Machine-learning estimates (not simulated directly)

Compound  Symmetry  System  Functional  Remark  Result
Ni5B7PdRu3  P-4m2  -  ML-r2SCAN  -  modulus of elasticity in shear 110 GPa
UFe5Al7  Imm2  neutral U-site vacancy (VU), μ_U at the U-rich limit  ML-r2SCAN  -  formation energy E_f 2.42 eV
monolayer SnSe on Rh(111)  -  -  ML-r2SCAN+rVV10  -  unrelaxed W_sep 2.00 J m⁻²
RbSeO2F  P21/m  -  ML-r2SCAN  -  electron effective mass 1.33 mₑ
a-Nb20.5Ti14.8O32.3N32.3  -  -  ML-r2SCAN+rVV10  a learned potential made the glass  elastic modulus (E) 140 GPa
CaCu2S2  I4_1/amd  Br on the S site (BrS)  ML-r2SCAN with HSE06 band edges  further charges may be stable  transition level ε(0/−) measured from the VBM 2.23 eV
MgTlAlS4  I-4  -  ML-r2SCAN+rVV10  -  hole mass 1.87 mₑ
Y4Sc3CuTe2  P-42_1m  -  ML-r2SCAN  -  ωp 1.89 eV
Al0.5Ga0.5As/In0.125Al0.5625Ga0.3125P heterostructure, strained to AlAs0.625Sb0.375 (001)  -  -  ML-HSE06+SOC  this method failed a lab check  CBM of In0.125Al0.5625Ga0.3125P relative to Al0.5Ga0.5As -0.30 eV
IrSc–a-HfO2 interface, interfacial oxygen 2 nm⁻²  -  -  ML-r2SCAN  a learned potential made the glass  rigid work of separation 4.16 J m⁻²
TlNpF6  R-3m  -  ML-HSE06  -  predicted band-gap energy 3.07 eV
MgPSe2S  I4/m  -  ML-r2SCAN+D4  -  bulk modulus B0 25.5 GPa
AgNb2PS10  Pc  -  ML-r2SCAN+rVV10  -  electron effective mass 2.8 mₑ
Ag2MgSiTeSe3  Cm  at 300 kelvin  ML-r2SCAN  -  monoisotopic lattice thermal conductivity 0.67 W/m·K
Ta2IrGa(10-11) slab  R-3m  -  ML-r2SCAN  -  work function 4.36 eV
Al0.25Ga0.75As0.6875P0.3125/Zn0.875Cd0.125Se heterostructure, strained to GaAs (110)  -  -  ML-HSE06+SOC  this method failed a lab check  VBM of Al0.25Ga0.75As0.6875P0.3125 relative to Zn0.875Cd0.125Se 0.69 eV